Compound, Space group, Functional, Birefringence at 589 nm
La2 Na2 Se6 Si1, C2/m, ML-r²SCAN+rVV10 shifted to the HSE06 gap, 0.199